Approximate values from a learned model.

Calculations on K4Al2SiTe2S5 (P-4, tetragonal) with ML-HSE06 hybrid DFT yield an estimated electronic band gap of 3.54 eV. Calculations on CaVSe3S2 (Pmmm) with ML-HSE06 hybrid DFT yield an estimated electronic band gap of 0.06 eV.